These calculated values have been blurred a little, so none is exact.

In the approximate DFT-r2SCAN description of interstitial carbon (C_i) diffusion in germanium (Ge) (Fd-3m, No. 227, diamond-cubic, q=0, unpaired electrons: 2), the migration barrier for 3D percolation is about 0.53 eV.
Entry for interstitial hafnium (Hf_i) diffusion in tin monoxide (SnO) (P4/nmm, No. 129, tetragonal, q=+2) (remark: r2SCAN's barrier changed by +0.37 eV from the smaller supercell to the larger, so it may not be converged in the cell's size; In r2SCAN a form with the displaced host atom further from the guest, or the host further rearranged, lies up to 0.5 eV below the lowest compact form): approximate DFT-HSE06 migration barrier within the (0 0 1) plane = 2.3 eV.
Evaluating the migration barrier for 3D percolation for Si migration by the vacancy mechanism in Ge (Fd-3m, diamond-cubic, on Ge's site, paired with a vacancy of Ge, charge -2, unpaired electrons: 2) (remark: The lowest form has the vacancy as far from the guest as the definition allows, so they may repel, and be kept together only by the definition; At the lowest form or the saddle a carrier is only weakly bound, and spreads over much of the supercell; If the spin changes on the way, to 0 unpaired electrons, the barrier in r2SCAN could be as low as 0.39 eV; If the spin changes on the way, to 0 unpaired electrons, the barrier in HSE06 could be as low as 0.41 eV) with approximate DFT-HSE06 gives 0.4 eV.
As for Br migration by the interstitial mechanism in SnO (P4/nmm, tetragonal, charge -1) (remark: The lowest form's or the saddle's largest moves, in the smaller cell and then in HSE06, add up to over 0.8 Å, so HSE06's value is less sure), the migration barrier within the (0 0 1) plane with approximate DFT-HSE06 comes out at about 0.2 eV.
The approximate DFT-r2SCAN migration barrier within the (1 0 0) plane for interstitial lithium (Li_i) diffusion in hafnium oxide (HfO2) (P2_1/c, No. 14, monoclinic, q=+1) is 1.4 eV.
Our approximate DFT-HSE06 estimate of the migration barrier along [0 0 1] for W migration by the interstitial mechanism in HfSiO4 (I41/amd, zircon-type, charge +6) is 1.25 eV.
As for Zn migration by the vacancy mechanism in BeO (P63mc, wurtzite, on Be's site, paired with a vacancy of Be, charge -2), the migration barrier within the (0 0 1) plane with approximate DFT-HSE06 comes out at about 1.91 eV.
For interstitial cobalt (Co_i) diffusion in gallium oxide (Ga2O3) (C2/m, No. 12, β-phase, q=+1, unpaired electrons: 2), the approximate DFT-r2SCAN migration barrier along [0 1 0] is about 0.30 eV.
What does approximate DFT-r2SCAN give for the migration barrier for 3D percolation of interstitial hydrogen (H_i) diffusion in lanthanum aluminate (LaAlO3) (R-3c, No. 167, rhombohedral, q=+1)? 0.4 eV.
Using approximate DFT-HSE06, we find that the migration barrier along [0 0 1] for interstitial manganese (Mn_i) diffusion in zirconium silicate (ZrSiO4) (I4_1/amd, No. 141, zircon-type, q=0, unpaired electrons: 3) is about 0.2 eV.
